Hf6RhAs2 [P-62m] / ML-r²SCAN / K: 148 GPa